Machine-learning estimates, not calculations

Cr(110)/Ni₂B(112) by ML-predicted r²SCAN+rVV10 (remark: this method has passed no lab check, and failed one on pairs that react) -> interfacial cleavage energy 4.5 J/m²
film of Pm3̄m LaZn(100) on Pnma IrSi(101) by ML-predicted r²SCAN+rVV10 -> work of separation (WoS) 3.1 J/m²
film of Cmc2₁ Sr₂Nb₂O₇(010) on R3̄m KSmS₂(101̄4) by ML-predicted r²SCAN+rVV10 -> work of separation (WoS) 0.8 J/m²
film of Fm3̄m Ni(110) on P6₃/mmc Lu(101̄0) by ML-predicted r²SCAN+rVV10 -> work of separation (WoS) 4.6 J/m²
Pm-3m KZnF3(110) on Pm-3m BaSnO3(110) by ML-predicted r²SCAN+rVV10 -> work of separation (WoS) 2.3 J/m²
film of Pm3̄m NdZn(110) on I4̄3d Y₂C₃(110) by ML-predicted r²SCAN+rVV10 -> work of separation (WoS) 1.9 J/m²
Fm-3m Ni(110) on P6/mmm MgB2(0001) by ML-predicted r²SCAN+rVV10 -> work of separation (WoS) 4.7 J/m²
film of I4/mcm Zr₂Si(101) on F4̄3m ZnS(110) by ML-predicted r²SCAN+rVV10 (remark: this method failed a lab check: work of separation) -> work of separation (WoS) 1.8 J/m²
Im-3m W(100) on R-3m Ge4As2Te7(0001) by ML-predicted r²SCAN+rVV10 (remark: this method failed a lab check: work of separation) -> work of separation (WoS) 2.9 J/m²
film of Fd3̄m Bi₂Ru₂O₇(110) on Pm3̄m RbAu(110) by ML-predicted r²SCAN+rVV10 (remark: this method failed a lab check: work of separation) -> work of separation (WoS) 0.9 J/m²
film of Fm3̄m BaO(100) on I4₁/a BaMoO₄(112) by ML-predicted r²SCAN+rVV10 -> work of separation (WoS) 0.6 J/m²
film of I4₁md NbAs(103) on Immm Nb₃B₄(001) by ML-predicted r²SCAN+rVV10 -> work of separation (WoS) 3.8 J/m²
film of P4̄m2 HgCdTe₂(100) [zincblende (110)] on Pm3̄m PbTiO₃(100) by ML-predicted r²SCAN+rVV10 -> work of separation (WoS) 0.4 J/m²
film of Immm Na₂PtO₂(010) on Fm3̄m CsH(100) by ML-predicted r²SCAN+rVV10 -> work of separation (WoS) 0.5 J/m²
film of Fm3̄m Pt(111) on R3̄ ZnSnF₆(011̄2) by ML-predicted r²SCAN+rVV10 (remark: this method failed a lab check: work of separation) -> work of separation (WoS) 0.5 J/m²
R32 Ni3S2(10-11) on Pnnm FeP2(101) by ML-predicted r²SCAN+rVV10 (remark: this method failed a lab check: work of separation) -> work of separation (WoS) 2.2 J/m²